Surrogate-model predictions for possibly hypothetical materials (not simulated directly):

When Te vacancy in Cu2Al2TeS3 (C2) (in the growth that favours it most) is calculated with ML-r2SCAN with HSE06 band edges (remark: further charges may be stable), the E_form (EF at midgap) is 2.47 eV.

We ran ML-r2SCAN+rVV10 on Zn (0001) on Ni2Si (101) (remark: this method failed a lab check) and found that its W_sep is 2.37 J m⁻².

When Fm-3m CaS(100) on Pm-3m NiAl(110) is calculated with ML-r2SCAN+rVV10 (remark: this method failed a lab check), the W_sep is 0.81 J m⁻².

We ran ML-r2SCAN+rVV10 on a-(HfO2)0.328(SiO2)0.295(WO3)0.284(La2O3)0.093 (remark: a learned potential made the glass) and found that its formation energy E_f is -3.07 eV atom⁻¹.

We ran ML-DFT (r2SCAN) on the Y–Si antisite pair in orthorhombic Al1 Ge2 Si20 Y16 (Pmmm) (charge: 0) and found that its energy required to interchange two atoms on nearby lattice sites is 3.13 eV.

We ran ML-DFT (r2SCAN) on amorphous La71Mg16Si13 oxide (remark: a learned potential made the glass) and found that its estimated bandgap with tail states is 3.95 eV.

We ran ML-r2SCAN with hybrid band edges on a-Ta0.6Ga0.4O2.1 on a 4H-SiC substrate (remark: a learned potential made the glass; this method failed a lab check) and found that its conduction band discontinuity (Ta0.6Ga0.4O2.1 relative to 4H-SiC) is 0.49 eV.

We ran ML-r2SCAN with HSE06 band edges on substitutional Fe on the Ni site in rhombohedral F39 Ga8 H1 Ni7 (R-3) (remark: further charges may be stable) and found that its (0/−1) acceptor level above the valence band is 5.82 eV.

When tetragonal C1 Fe2 (I4/mcm) is calculated with ML-DFT-PBEsol, the intrinsic resistivity at 300 K is 23.1 micro-ohm cm.

When a-Ta0.8Ti0.2O2.4 on a Ge7Sn substrate is calculated with ML-r2SCAN with hybrid band edges (remark: a learned potential made the glass; this method failed a lab check), the conduction band discontinuity (Ta0.8Ti0.2O2.4 relative to Ge7Sn) is 1.85 eV.

We ran ML-r2SCAN+rVV10 on a-(MgO)0.82(TeO2)0.18 (remark: a learned potential made the glass) and found that its formation energy E_f is -2.53 eV atom⁻¹.

When Hf4O5(AsO4)2 (P1) is calculated with ML-DFT (r2SCAN), the formation energy is -2.85 eV atom⁻¹.

We ran ML-r2SCAN with HSE06's shift on amorphous Al47Hf29Ta13Sc11 oxide (remark: a learned potential made the glass; this method failed a lab check) and found that its estimated E_Tauc is 5.19 eV.

When amorphous Si59Mg32Ta9 oxide is calculated with ML-DFT (r2SCAN) (remark: a learned potential made the glass), the energy of formation is -2.92 eV atom⁻¹.

We ran ML-r2SCAN+rVV10 on Ga2S3 (010) deposited on monoclinic BiVO4 (010) (remark: this method failed a lab check) and found that its W_sep is 0.75 J m⁻².

When Hf3ZrSc3Ti (Pmm2) is calculated with ML-DFT (r2SCAN), the compression modulus is 82 GPa.

When a-(Al2O3)0.279(HfO2)0.45(Ta2O5)0.147(P2O5)0.124 is calculated with ML-r2SCAN with HSE06's shift (remark: a learned potential made the glass; this method failed a lab check), the estimated E_Tauc is 5.17 eV.

We ran ML-DFT (r2SCAN) on rhombohedral Bi1 Cs1 Li6 O6 (R-3m) and found that its hole mass is 2.53 m_0.

When an isolated Si impurity in cubic Pd (Fm-3m) is calculated with ML-DFT (r2SCAN), the solution energy relative to the elemental solute is -1.83 eV.

We ran ML-r2SCAN+rVV10 on rhombohedral Ce2 Cu1 Rb1 S4 (R3m) (at 300 K) and found that its κ_lat without phonon-isotope scattering is 2.15 W/m·K.

We ran ML-DFT (r2SCAN) on a neutral vacancy on the N sublattice in monoclinic Bi1 In1 N4 V8 (P2) (N-rich) and found that its E_f is 3.17 eV.

When NaTlTe2 (P-3m1) is calculated with ML-r2SCAN+rVV10, the formation energy is -0.52 eV atom⁻¹.

When Zn2In4OF8 (Pnma) is calculated with ML-HSE06, on the structure from r2SCAN0, the ion-clamped dielectric constant from the HSE06 hybrid functional is 3.92.

When AuAlS (P21/c) is calculated with ML-DFT (r2SCAN) (remark: without LO-TO splitting), the maximum zone-center phonon frequency (no LO-TO splitting) is 465 cm^-1.